{"formula": "CdSiP2 chalcopyrite", "xc": "ML-r2SCAN", "electronic permittivity": 9.6}
{"formula": "Bi2Ge2O7", "sg": "C2/m", "xc": "ML-r2SCAN", "electronic permittivity": 4.39}
{"formula": "CuScS2", "sg": "P63/mmc", "xc": "ML-r2SCANh", "electronic permittivity": 7.37}
{"formula": "MgSnCl4", "sg": "P-3m1", "xc": "ML-r2SCAN", "electronic permittivity by r2SCAN": 3.49}
{"formula": "Ba2CdTeO6", "sg": "I4/m", "xc": "ML-HSE06", "electronic permittivity": 3.87}
{"formula": "Na3Bi2O6", "sg": "C2", "xc": "ML-r2SCAN", "electronic permittivity by r2SCAN": 4.39}
{"formula": "C17H20N2", "sg": "P21", "xc": "ML-r2SCAN", "electronic permittivity": 2.77}
{"formula": "CuAl3O5", "sg": "P63/mmc", "xc": "ML-HSE06", "electronic permittivity": 3.44}
{"formula": "DyAlWO6", "sg": "Pna21", "xc": "ML-r2SCAN", "electronic permittivity by r2SCAN": 4.43}
{"formula": "Ga2Ta4O13", "sg": "P21", "xc": "ML-r2SCAN", "electronic permittivity": 4.69}
{"formula": "Sr2ZrO4", "sg": "Pbca", "xc": "ML-HSE06, on the structure from r2SCAN", "electronic permittivity": 3.67}
{"formula": "Li2Sn2H4WC10O13", "sg": "P-1", "xc": "ML-HSE06", "electronic permittivity": 3.19}
{"formula": "Ag2ZnSrTeS3", "sg": "P1", "xc": "ML-r2SCAN", "electronic permittivity": 9.1}
{"formula": "Sr8Cr7MoO32", "sg": "P1", "xc": "ML-r2SCAN", "electronic permittivity by r2SCAN": 3.35}
{"formula": "Lu3CuO6", "sg": "P-1", "xc": "ML-HSE06", "electronic permittivity": 4.90}
{"formula": "Ra14MnNb7V8O46", "sg": "I4/mmm", "xc": "ML-HSE06", "electronic permittivity": 5.38}
{"formula": "Bi2Pd3S6", "sg": "P-3m1", "xc": "ML-r2SCAN and r2SCAN+rVV10", "electronic permittivity": 14.4}
{"formula": "TiMn3Co6O19", "sg": "R-3", "xc": "ML-r2SCAN", "electronic permittivity by r2SCAN": 9.9}
{"formula": "Sr4TeO3", "sg": "C2/m", "xc": "ML-HSE06", "electronic permittivity": 4.09}
{"formula": "Fe12O13", "sg": "P1", "xc": "ML-r2SCAN+U and HSE06", "electronic permittivity": 5.44}
{"formula": "MnGe3O8", "sg": "P-1", "xc": "ML-r2SCAN", "electronic permittivity by r2SCAN": 4.99}
{"formula": "Ba11Gd3Bi3Te4O19", "sg": "P-1", "xc": "ML-HSE06", "electronic permittivity": 5.03}
{"formula": "Ca2BeO3", "sg": "Cmcm", "xc": "ML-HSE06", "electronic permittivity": 3.16}
{"formula": "SiAg8Se3S3", "sg": "Pmn21", "xc": "ML-r2SCAN", "electronic permittivity": 8.3}
{"formula": "Ba3Sr5Si16", "sg": "Pm", "xc": "ML-r2SCAN", "electronic permittivity": 10.8}
{"formula": "Cs2CI4", "sg": "P21", "xc": "ML-HSE06", "electronic permittivity": 3.26}
{"formula": "Ca8HfZr3Re4N20", "sg": "P-1", "xc": "ML-r2SCAN", "electronic permittivity": 6.97}
{"formula": "GaFeTe3", "sg": "Cc", "xc": "ML-r2SCAN", "electronic permittivity by r2SCAN": 11.9}
{"formula": "KPbCeBr6", "sg": "P-31c", "xc": "ML-HSE06", "electronic permittivity": 3.11}
{"formula": "ScNbCo2Sb2", "sg": "Pmn21", "xc": "ML-r2SCANh", "electronic permittivity": 17.1}
{"formula": "Th3P4-type Th3As4", "xc": "ML-r2SCAN", "electronic permittivity": 20.4}
{"formula": "Tl2ZnSiTe4", "sg": "C2", "xc": "ML-r2SCAN", "electronic permittivity": 10.0}